# A fitted model's guesses for materials that may not exist (not calculations)

PdSe₂ monolayer on an Al (111) electrode
functional: ML-r2SCAN+rVV10 with HSE06 band edges
remark: this method failed a lab check
electron barrier: 0.93 eV

monolayer α-In2Se3 (tetrahedral In down) on Mg(0001)
functional: ML-r2SCAN+rVV10 with HSE06 band edges
remark: this method failed a lab check
electron barrier: 0.07 eV

PdSe₂ monolayer on a Ca₂N electrode
functional: ML-r2SCAN+rVV10 with HSE06 band edges
remark: this method failed a lab check
electron barrier: 0.94 eV

Sb₂Te₃ monolayer on a Cd (0001) electrode
functional: ML-r2SCAN+rVV10 with HSE06 band edges
remark: this method failed a lab check
electron barrier: -0.31 eV

monolayer BiOI on NiSi2(111)
functional: ML-r2SCAN+rVV10 with HSE06 band edges
remark: this method failed a lab check
electron barrier: -0.25 eV

PtTe₂ monolayer on a Pd (110) electrode
functional: ML-r2SCAN+rVV10 with HSE06 band edges
remark: this method failed a lab check
electron barrier: 1.04 eV

ZrS₂ monolayer on a Tl (0001) electrode
functional: ML-r2SCAN+rVV10 with HSE06 band edges
remark: this method failed a lab check
electron barrier: 0.28 eV

PtS₂ monolayer on a Zn (101̄0) electrode
functional: ML-r2SCAN+rVV10 with HSE06 band edges
remark: this method failed a lab check
electron barrier: 0.78 eV